C₁₃H₁₁N₃O₃ [Pc, #7] / ML-r2SCAN+rVV10 / shear modulus 5.8 GPa
Hf3FeGe3 [C2/m] / ML-GGA-PBEsol / shear modulus 83 GPa
Sn₃Ca₃O₄ [P3̄m1, #164] / ML-r²SCAN / shear modulus 35.1 GPa
Nd5CSe4 [P-3m1] / ML-r²SCAN / shear modulus 45.3 GPa
Ag2Zn2O7 [Fd-3m] / ML-r²SCAN / shear modulus 61 GPa
Pd₃AgIn₅Mg₃ [C2, #5] / ML-r²SCAN / shear modulus 30.1 GPa
C₂Y₂N [R3̄m, #166] / ML-r2SCAN+rVV10 / shear modulus 83 GPa
Bi₁₇Sn₃K₁₅Sb₃O₃₈F₃ [Cmcm, #63] / ML-r2SCAN+rVV10 / shear modulus 22.5 GPa
GaTaIr₂ [P4/mmm, #123] / ML-r²SCAN / shear modulus 124 GPa
Na3Li3As2 [P21/m] / ML-r²SCAN / shear modulus 19.1 GPa
TiCu₂Rb₂GeS₆ [C2, #5] / ML-r2SCAN+rVV10 / shear modulus 12.4 GPa
Zn4MnTe4Se [I-4] / ML-r2SCAN+rVV10 / shear modulus 22.0 GPa